This document contains no calculations or measurements, only machine-learned estimates of what each named method would give. Some random noise has been added.

The value we adopt for the ML-HSE06 interstitial trapping energy of the defect in diamond cubic Si (Fd-3m, no. 227) made by adding the Al_i defect to the GaV complex (remark: all defects neutral) is 5.3 eV.
ML-HSE06 | a sodium–iron defect pair (Na<sub>i</sub>–Fe<sub>Si</sub>) in diamond cubic silicon | pair binding energy for neutral pair from neutral constituents (isolated defects minus complex) | 1.52 eV
Density functional theory with ML-HSE06 puts the full dissociation energy (cost of separating the cluster into a vacancy and individual dopants, all neutral) for a single Sn2As2V defect in Ge (germanium) at 4.1 eV.
For the Sn_Si-Sn_Si complex in diamond cubic Si, we find the ML-HSE06 binding energy (positive if they attract) (between neutral defects) to be 0.1 eV.
Based on ML-HSE06, the binding energy (positive if they attract) (between neutral defects) for a nearest-neighbor H_Si–Nb_Si pair in zinc blende Si0.5Ge0.5 (F-43m, an ordered alloy) is estimated at 2.5 eV.
Q: What is the ML-HSE06 E_bind (isolated defects minus complex) for neutral defects for Mn on Ge's site next to interstitial Zn in diamond-cubic Ge (Fd-3m)? A: 2.1 eV.
[ML-HSE06] The binding energy E_b (neutral pair from neutral constituents, positive if bound) for Ba_Si–B_i in diamond cubic Si (Fd-3m) is 3.3 eV.
Using ML-HSE06, we find that the binding energy (positive if bound) for neutral pair from neutral constituents for the complex formed by substitutional Ba and an interstitial Mn atom in Ge is 2.5 eV.
Evaluating the total binding energy (fully separated minus clustered, neutral charge states throughout) for a vacant site bordered by one Te and three Al in substitutional positions in diamond cubic Si (Fd-3m) with ML-HSE06 gives 6.2 eV.
ML-HSE06 | Ca on Si's site next to Cr on Si's site in zinc-blende SiGe (F-43m, an ordered alloy) | binding energy (positive if they attract) (between neutral defects) | 1.0 eV
Next is the Ru–Pt complex (Ru_Si–Pt_i) in Si, where ML-HSE06 puts the binding energy (positive if they attract) (between neutral defects) at about 1.72 eV.
Evaluating the overall cluster binding energy (all species neutral, positive when more stable than the fully separated parts) for the AsSn3V cluster in diamond cubic Si (Fd-3m) with ML-HSE06 gives 4.0 eV.
In the ML-HSE06 description of the complex formed when one Ru atom in an interstitial position joins a dopant-vacancy complex of composition P3V in diamond-cubic germanium, the interstitial trapping energy (energy before capture minus energy after, neutral charge states throughout) is 4.1 eV.
The association energy (energy cost of separating the pair) for neutral defects for a complex of Pt at an interstitial site and a substitutional Mg dopant in silicon, according to ML-HSE06, is 2.6 eV.
For the copper interstitial paired with the vanadium interstitial in diamond-cubic germanium (Fd-3m, No. 227), we find the ML-HSE06 complex binding energy for neutral defects (positive means attraction) to be 0.9 eV.
Estimated interstitial trapping energy for an extra vanadium atom between lattice sites bound to a vacant site bordered by three Zn in substitutional positions in germanium (remark: all defects neutral) (ML-HSE06): 2.2 eV.
Evaluating the binding energy (positive if they attract) (between neutral defects) for S_Ge-Co_i in zinc-blende SiGe (ordered alloy) with ML-HSE06 gives 1.18 eV.
